Values estimated by a neural network for materials that may not exist (not calculations).

Within ML-r²SCAN+rVV10, CuCoGeS₄ [Imma] is found to have a single-crystal elastic constant C13 of 74 GPa.